According to ML-r2SCAN, BaCdPH (P4/nmm) has a static dielectric constant of 18.3. According to ML-r2SCAN+rVV10 with HSE06 band edges, single-layer ZrS3 in contact with NbSe2 (remark: this method failed a lab check) has an electron barrier of 1.06 eV. At the ML-r2SCAN level, Mg3WN4 (Pm) shows a shear modulus of 64 GPa. According to ML-r2SCAN, glassy In22Ge9Se69 (remark: a learned potential made the glass) has a static dielectric constant of 14.5. At the ML-r2SCAN level, ScB12 deposited on In2AsP(001) shows an interface energy of 1.41 J/m². At the ML-r2SCAN with HSE06 band edges level, AuSb2 deposited on Si(100), with Ba segregated at the interface (remark: this method failed a lab check) shows an electron barrier of 0.40 eV. According to ML-r2SCAN, Ag2CaS2 (I41/amd) has a bulk modulus of 47.3 GPa. At the ML-r2SCAN level, Ti9AsSi2C6 (P63/mmc) shows a predicted band gap of 0.00 eV.